Surrogate-model predictions

V_O-mediated Te_O diffusion in bixbyite In₂O₃ [Ia-3] (net charge 0) was studied in ML-predicted r2SCAN meta-GGA, where its migration barrier equals 2.97 eV.
Ti migration by the interstitial mechanism in YOF [R-3m] (rhombohedral, charge +3) was studied in ML-r2SCAN meta-GGA, where its migration barrier equals 2.13 eV.